(0001)-oriented Ru3AlGaGe3 surface (R3, rhombohedral) | ML-r²SCAN | surface energy: 1.88 J/m2
(100)-oriented Ca4RhAu surface (P4/mmm, tetragonal) | ML-r²SCAN | surface energy: 0.64 J/m2
(001)-oriented NaCoTaO4 surface (C2/m, monoclinic) | ML-r2SCAN+U | surface energy: 0.62 J/m2
(100)-oriented NaLiCaBr4 surface (Pnma, orthorhombic) | ML-r2SCAN+rVV10 | surface energy: 0.30 J/m2
(110)-oriented Ba2Hf3Ge surface (Pmm2, orthorhombic) | ML-r²SCAN | surface energy: 0.56 J/m2
(110)-oriented CaMg4O5 surface (I4/m, tetragonal) | ML-r²SCAN | surface energy: 1.16 J/m2
(102)-oriented Ba3AlO5 surface (I4/mcm, tetragonal) | ML-r²SCAN | surface energy: 0.67 J/m2
(01-12)-oriented Zr2AsS surface (R3m, rhombohedral) | ML-r²SCAN | surface energy: 0.90 J/m2